Estimated by a model fitted to DFT

cubic GaP, single Li interstitial adjacent to the Na-on-Ga substitution; ML-HSE06; binding energy (positive if they attract) (between neutral defects): 2.74 eV
Si-I, Pt on Si's site next to interstitial N; estimated HSE06; binding energy of the complex formed via Pt_Si(-1) + N_i(0) → Pt_Si–N_i(-1): 1.62 eV
bixbyite Y2O3, substitutional Zn on the Y site next to one C atom in place of a host Y atom; ML-predicted HSE06; binding energy in the neutral charge state: 4.54 eV
C (Fd-3m), N atom at an interstitial site paired with interstitial O; surrogate HSE06; binding energy (positive if they attract) (between neutral defects): 2.36 eV
cubic BAs, Lu occupying one B site paired with the N_As substitutional defect at nearest-neighbour distance; estimated HSE06; binding energy (positive if they attract) (between neutral defects): 1.33 eV
monoclinic ZrO2 (P21/c), interstitial C next to interstitial Cu; ML-estimated HSE06; fixed-charge binding energy (q = -3): 0.64 eV
low quartz (SiO2), K on Si's site next to Zn on Si's site; ML-estimated HSE06; defect-pair binding energy for K_Si(-3) + Zn_Si(-2) → K_Si–Zn_Si(-5): -2.44 eV
CaF2 (Fm-3m), Ag_Ca-Ge_Ca pair; surrogate HSE06; binding energy (positive if they attract) (Ag_Ca(0) + Ge_Ca(+2) → Ag_Ca–Ge_Ca(+2)): 0.45 eV
beta-Ga2O3 (C2/m), first-neighbour pair formed by an interstitial O atom and the Li-on-Ga substitution; ML-HSE06; binding energy (attraction positive) for Li_Ga(-1) + O_i(0) → Li_Ga–O_i(-1): 1.59 eV
hexagonal La2O3, substitutional C on the O sublattice paired with a F atom occupying an O site; ML-estimated HSE06; energy released by the reaction C_O(+4) + F_O(+1) → C_O–F_O(+5): -0.46 eV
2H-MoS2 (P63/mmc), substitutional As on the S site paired with the C-on-S substitution at nearest-neighbour distance; ML-estimated HSE06; binding energy of the -2 complex: -0.04 eV
bulk hexagonal BN, C_B-F_N pair; ML-estimated HSE06; binding energy with the Fermi level at the conduction band's bottom: 2.68 eV
rutile SnO2, Be on Sn's site next to Nb on Sn's site; ML-HSE06; fixed-charge binding energy for Be_Sn(-1) + Nb_Sn(+1) → Be_Sn–Nb_Sn(0): 0.94 eV
InGaZnO4 (P2/m), Hf_Zn-P_Zn pair, an ordered alloy; ML-predicted HSE06; neutral complex dissociation energy: -0.07 eV
4H-SiC, 1NN complex of an interstitial N atom with the Fe_i defect; estimated HSE06; Fermi-level-dependent binding energy at the valence band's top: 0.41 eV
zinc-blende ZnSe, complex of B replacing a Zn atom and an extra, interstitial K atom; estimated HSE06; binding energy (positive if they attract) (between neutral defects): 0.73 eV
SiGe, ordered as zinc blende (the real alloy is random), complex of interstitial F and an extra, interstitial N atom; estimated HSE06; binding energy of the neutral pair: 1.58 eV
wurtzite GaN, nearest-neighbour pair of I substituting for N and O occupying one N site; estimated HSE06; binding energy at E_F = mid-gap: -0.67 eV
hafnon, HfSiO4, Ga_Hf substitutional defect next to B on the Si sublattice; estimated HSE06; fixed-charge binding energy (q = -1): 0.37 eV
anatase TiO2 (I41/amd), interstitial carbon beside gallium replacing a titanium atom; ML-estimated HSE06; binding energy (positive if they attract) (Ga_Ti(-1) + C_i(0) → Ga_Ti–C_i(-1)): 0.43 eV
tetragonal SrTiO3, Mg_Ti-S_O pair; surrogate HSE06; E_B (neutral): 2.07 eV
α-Al2O3, C on O's site next to Na on Al's site; surrogate HSE06; binding energy of the pair in charge state 0: 3.02 eV
wurtzite AlN, complex of substitutional manganese on the aluminum sublattice and a strontium atom occupying an aluminum site; surrogate HSE06; charge-conserving binding energy for Mn_Al(+1) + Sr_Al(0) → Mn_Al–Sr_Al(+1): 0.99 eV
zinc-blende GaAs, interstitial C immediately neighbouring H at an interstitial site; ML-HSE06; binding energy of the -1 complex: 1.62 eV
orthorhombic Si2N2O, complex of aluminum at a silicon site and nickel in place of one silicon atom; estimated HSE06; binding energy when E_F lies at the conduction band's bottom: -1.49 eV
zinc-blende CdTe, extra H atom between lattice sites immediately neighbouring the Cu interstitial; ML-predicted HSE06; binding energy (positive if they attract) (Cu_i(+1) + H_i(+1) → Cu_i–H_i(+2)): -0.19 eV
germanium, nearest-neighbor pair of interstitial lithium and nitrogen at a germanium site; ML-predicted HSE06; charge-neutral pair binding energy: 1.35 eV
HfZrO4 (Pc), one Si atom in place of a host Hf atom with one F atom in place of a host O atom as its nearest neighbour, an ordered alloy; ML-predicted HSE06; Fermi-level-dependent binding energy at the host's own trapped hole's level: -0.14 eV
bulk 2H-WS2, Hf on W's site next to interstitial H; estimated HSE06; binding energy for Hf_W(-1) + H_i(+1) → Hf_W–H_i(0): 1.02 eV
wurtzite ZnO, Ga_Zn-Mg_Zn pair; ML-estimated HSE06; binding energy (positive if they attract) (Fermi level at the valence band's top): -0.02 eV
monoclinic HfO2, complex of iron on the hafnium site and niobium in place of one hafnium atom; ML-estimated HSE06; pair binding energy (Fe_Hf(+1) + Nb_Hf(+1) → Fe_Hf–Nb_Hf(+2)): -0.17 eV
C-type Sc2O3, Cd on Sc's site next to interstitial Ni; ML-estimated HSE06; Fermi-level-dependent binding energy at the conduction band's bottom: 0.15 eV